Surrogate-model predictions

We ran ML-predicted r2SCAN+rVV10 on an I4/mcm Ni<sub>2</sub>B (101)/P6/mmm YCu<sub>5</sub> (10-10) junction and found that its separation work is 3.64 J/m^2.
When a R-3m CuGaO<sub>2</sub> (01-12)/I4/mcm Ba<sub>3</sub>TiS<sub>5</sub> (001) junction is calculated with ML-predicted r2SCAN+rVV10, the separation work is 0.97 J/m^2.
When a Fm-3m Co<sub>2</sub>MnGe (100)/Pa-3 PdAs<sub>2</sub> (100) junction is calculated with ML-predicted r2SCAN+rVV10, the separation work is 3.01 J/m^2.
When the TiAl (101)/β-YF3-type YF<sub>3</sub> (001) interface is calculated with ML-predicted r2SCAN+rVV10 (remark: this method failed a lab check: a work of adhesion's change between two substrates), the ideal work of separation (W<sub>sep</sub>) is 0.74 J/m^2.
When an I4/mcm CuAl<sub>2</sub> (101)/Cmmm BiTi<sub>8</sub>O<sub>7</sub> (010) junction is calculated with ML-predicted r2SCAN+rVV10, the separation work is 1.6 J/m^2.
When Pm-3m NiAl(110) on Pm-3m Ti3AlC(100) is calculated with ML-predicted r2SCAN+rVV10, the separation work is 3.13 J/m^2.
We ran ML-predicted r2SCAN+rVV10 on a Pnma SrSnO<sub>3</sub> (010)/Ibam SiS<sub>2</sub> (010) junction and found that its separation work is 0.37 J/m^2.
We ran ML-predicted r2SCAN+rVV10 on a R-3 Pd<sub>20</sub>Te<sub>7</sub> (11-20)/P-3m1 Pr<sub>2</sub>O<sub>3</sub> (0001) junction (remark: this method failed a lab check: work of separation) and found that its separation work is 1.23 J/m^2.
When Cmcm CaAg(111) on P6/mmm NdGa2(10-12) is calculated with ML-predicted r2SCAN+rVV10, the separation work is 1.7 J/m^2.
When Pnma Co2Si(001) on Pm-3n Nb3Pt(100) is calculated with ML-predicted r2SCAN+rVV10, the separation work is 4.67 J/m^2.
We ran ML-predicted r2SCAN+rVV10 on a C2/m Sb<sub>2</sub>AsS<sub>2</sub> (20-1)/Fm-3m SrO (100) junction and found that its separation work is 0.52 J/m^2.
We ran ML-predicted r2SCAN+rVV10 on I4/mcm Ni2B(101) on Fm-3m Rh(111) and found that its separation work is 4.46 J/m^2.